ML estimates (not calculations):

Calculations on hexagonal NSbTiZr (space group P-6m2) with ML-r2SCAN yield a Drude plasma energy ħΩ_p of 3.96 eV.
With ML-HSE06 + spin-orbit coupling, we obtain for the interface of Si1−xGex (x = 0.21875) with AlxGa1−xAs (x = 0.9375), coherently strained to (001)-oriented Si0.75Ge0.25 (remark: this method failed a lab check) a conduction band discontinuity ΔEc (positive if higher in Al0.9375Ga0.0625As) of 0.19 eV.
With ML-r2SCAN, quasi-harmonic to first order, we obtain for orthorhombic Nb9Ni4Y11 (space group Cmmm) a mean linear thermal expansion coefficient at 300 K from r2SCAN of 9.4 ×10⁻⁶ K⁻¹.
Calculations on HfO2 with a largely disordered CaMo overlayer, interfacial oxygen 7 nm⁻² with ML-r2SCAN (remark: a learned potential made the glass) yield a work per unit area to separate the interface without relaxation of 3.11 J/m^2.
Calculations on Li_{Ca} in tetragonal Ca2S4Sn (space group I-4) (growth conditions giving the lowest defect formation energy) with ML-r2SCAN+rVV10 with HSE06 band edges (remark: further charges may be stable) yield a defect formation energy at mid-gap of 0.35 eV.
With ML-r2SCAN, we obtain for monoclinic P4Tl7 (310) (space group C2/m) a surface energy per unit area of 0.25 J/m^2.
With ML-r2SCAN, we obtain for cubic B7La8O24Sc (space group Pm-3m) an electron effective mass m* of 2.41 m_0.
Calculations on amorphous As14Sb15Se71 with an ML model of a learned potential yield a ρ of 4.66 g/cm^3.
Calculations on rhombohedral MgY2Zn16 (space group R3m) with ML-r2SCAN, from the Fermi surface yield an average plasma frequency ωp of 4.24 eV.
Calculations on orthorhombic GePdSm (201) (space group Pnma) with ML-r2SCAN yield a surface energy per unit area of 1.27 J/m^2.
Calculations on rhombohedral GaNiSn (space group R-3m) with ML-r2SCAN yield a shear modulus G of 40.3 GPa.
With ML-r2SCAN+rVV10, we obtain for trigonal AgC2In (space group P-3m1) a B0 of 96 GPa.
With ML-r2SCAN, we obtain for orthorhombic AuPd5Sn2 (001) (space group Pbam) a workfunction of 4.61 eV.
Calculations on Ba4SnBi4 (space group R3m) with ML-HSE06 with spin-orbit coupling yield an estimated Eg of 0.07 eV.
With ML-r2SCAN, we obtain for monoclinic Co2HO6V (space group Cm) a shear modulus G of 53 GPa.
With ML-r2SCAN+rVV10, we obtain for monoclinic indium oxide hydroxide (InO(OH)) (space group P21/c) a formation energy per atom of -1.61 eV per atom.
Calculations on orthorhombic Ge2Sb2Ti5 (space group Cmce) with ML-r2SCAN yield an estimated Eg of 0.00 eV.
With ML-r2SCAN, we obtain for Ca2Sr2Pd3 (space group C2/m) a Drude plasma energy ħΩ_p of 2.96 eV.
Calculations on MoN deposited on AlN (10-10) with ML-r2SCAN with HSE06 band edges (remark: this method failed a lab check) yield an n-SBH of 3.09 eV.
Calculations on BaMn on amorphous ZrO2 with ML-r2SCAN (remark: a learned potential made the glass; this method failed a lab check) yield a gate electrode EWF of 3.55 eV.
With ML-r2SCAN with HSE06's shift, we obtain for melt-quenched amorphous GeAsSbSe (atomic ratio Ge:As:Sb:Se = 8:31:8:53) (remark: a learned potential made the glass; this method failed a lab check) an estimated Tauc bandgap Eg of 1.46 eV.
Calculations on the interface of In0.125Al0.3125Ga0.5625N with AlxGa1−xN (x = 0.875), coherently strained to (10−10)-oriented Al0.1875Ga0.8125N with ML-HSE06 + spin-orbit coupling (remark: this method failed a lab check) yield a valence band discontinuity ΔEv (positive if higher in In0.125Al0.3125Ga0.5625N) of 0.54 eV.
Calculations on the (010) surface of LaSi2As6 (space group Cmc21) (from the bulk band edges) with ML-r2SCAN yield an IP of 5.05 eV.
Calculations on Y2Ag7O2IBr7F (space group I4mm) with ML-r2SCAN yield a shear modulus G of 13.7 GPa.